- Rb3NaHf2Se6 (space group C2/m): ML-r2SCAN+rVV10 electron effective mass m* 0.8 m_e